Predictions of a model fitted to DFT for known or invented materials (not calculations):

ML-r2SCAN meta-GGA predicts that BaSnV2O8 (space group No. 12) has a static dielectric constant ε0 of 10.6.
ML-r2SCAN meta-GGA gives Ni3Pb on amorphous ZrO2 (remark: a learned potential made the glass) an ideal work of separation with unrelaxed surfaces of 0.49 J/m².
ML-r2SCAN+rVV10 with HSE06 band edges gives monolayer ZrS2 on Bi(0001) (remark: this method failed a lab check) a Schottky barrier to the conduction band of 0.25 eV.
ML-r2SCAN meta-GGA gives amorphous SiO2/HfO2 with a mixed-oxide dipole layer (75% V, 25% Sr) (remark: a learned potential made the glass; this method failed a lab check; the HfO2 is largely crystalline) a Vth change of -0.470 V.
ML-r2SCAN meta-GGA gives Tc/Sc site exchange in ScZrTc4 (space group No. 216) (charge: 0) an antisite pair formation energy (nearby sites) of 1.64 eV.
ML-r2SCAN meta-GGA predicts that Yb3Sc2Ga3Co2 (space group No. 166) has a ħω_p of 1.66 eV.
ML-r2SCAN meta-GGA predicts that amorphous Al35W43H22 (2.495 g/cm3) (remark: a learned potential made the glass) has a static relative permittivity εr of 16.5.
ML-r2SCAN meta-GGA gives Fe56Ni30Ti14 glass (remark: a learned potential made the glass; the modulus is about 15% above a fully relaxed glass's) an elastic modulus (E) of 135 GPa.